Machine-learning estimates, not calculations

[estimated r²SCAN+rVV10] film of NaCl-type PaAs(100) on cubic CoGa(111): separation work = 3.5 J m-2
[estimated r²SCAN+rVV10] Pb(001)/fluorite-structured CaF₂(111) stack (remark: this method failed a lab check: a work of adhesion's change between two substrates): ideal work of separation (W_sep) = 0.27 J m-2